These calculated values have been blurred a little, so none is exact

Hf0.5Zr0.5O2 in hafnia's polar orthorhombic form, with Hf and Zr in alternate (001) planes, vacant O site with the Ta-on-Hf substitution as its nearest neighbour by approximate HSE06 -> fixed-charge binding energy (q = 0) 0.29 eV
monoclinic HfO2 (space group P21/c), substitutional Al on the Hf site paired with F occupying one O site at nearest-neighbour distance by approximate HSE06 (remark: the host may rearrange around Al_Hf–F_O(+2); the host may rearrange around Al_Hf(+1)) -> binding energy (positive if they attract) (Al_Hf(+1) + F_O(+1) → Al_Hf–F_O(+2)) 0.06 eV
wurtzite AlN, Zn substituting for Al next to a Zr atom occupying an Al site by approximate HSE06 -> complex binding energy, Zn_Al(0) + Zr_Al(+1) → Zn_Al–Zr_Al(+1) 0.25 eV
rutile TiO2, nearest-neighbor pair of a Mg atom occupying a Ti site and a Mg_Ti substitution by approximate HSE06 (remark: sensitive to the host's soft mode; Mg_Ti–Mg_Ti(-4) may not be converged) -> binding energy (positive if they attract) (Fermi level at mid-gap) 0.29 eV